Surrogate-model predictions

* Fd-3m LiZn(111) on Fm-3m Ca(111): surrogate r2SCAN+rVV10 W_sep 1.04 J/m^2